{"compound": "Mg3CoCl8", "space_group": "R-3m", "method": "ML-r²SCAN+U+rVV10", "average electron effective mass [mₑ]": 28}
{"compound": "rhombohedral K₃Ce₃PaS₈", "space_group": "R3̄m, No. 166", "method": "ML-r²SCAN+rVV10", "average electron effective mass [mₑ]": 4.6}
{"compound": "tetragonal Li₂TiAl₂B₈C₉", "space_group": "I4₁/a, No. 88", "method": "ML-HSE06 with spin-orbit coupling where it matters, over all directions", "average electron effective mass [mₑ]": 0.50}
{"compound": "Sr2NdNbO6", "space_group": "C2/m", "method": "ML-r2SCAN", "average electron effective mass [mₑ]": 0.87}
{"compound": "YCu3(OH)6Cl3", "space_group": "P-3m1", "method": "ML-r2SCAN", "average electron effective mass [mₑ]": 17.6}
{"compound": "rhombohedral Mg₅O₈", "space_group": "R3̄m, No. 166", "method": "ML-r²SCAN+U", "average electron effective mass [mₑ]": 1.75}
{"compound": "monoclinic CuGa₂S₃Br", "space_group": "Cm, No. 8", "method": "ML-r²SCAN+rVV10", "average electron effective mass [mₑ]": 0.254}
{"compound": "orthorhombic Na₂InMg₂Cl₇", "space_group": "Imm2, No. 44", "method": "ML-r²SCAN+rVV10", "average electron effective mass [mₑ]": 1.00}
{"compound": "orthorhombic Y₃BO₆", "space_group": "P2₁2₁2₁, No. 19", "method": "ML-r2SCAN", "average electron effective mass [mₑ]": 2.00}
{"compound": "Si2GeN2", "space_group": "I-4", "method": "ML-r2SCAN", "average electron effective mass [mₑ]": 0.40}
{"compound": "tetragonal CsInTe₂", "space_group": "I4̄m2, No. 119", "method": "ML-r²SCAN+rVV10, without spin-orbit coupling, over all directions", "average electron effective mass [mₑ]": 0.268}
{"compound": "hexagonal Na₆MnSe₄", "space_group": "P6₃mc, No. 186", "method": "ML-r2SCAN", "average electron effective mass [mₑ]": 0.28}
{"compound": "monoclinic C₄H₁₀CuN₁₂", "space_group": "P2₁/c, No. 14", "method": "ML-r²SCAN+rVV10", "average electron effective mass [mₑ]": 22.7}
{"compound": "triclinic Ac₂₀Cu₉O₄₀", "space_group": "P1̄, No. 2", "method": "ML-r2SCAN", "average electron effective mass [mₑ]": 5.0}
{"compound": "cubic Cs₂LiSbBr₆", "space_group": "Fm3̄m, No. 225", "method": "ML-r²SCAN+rVV10", "average electron effective mass [mₑ]": 0.49}
{"compound": "monoclinic La₁₀H₂₁ClO₇", "space_group": "P2₁, No. 4", "method": "ML-r²SCAN+rVV10", "average electron effective mass [mₑ]": 5.0}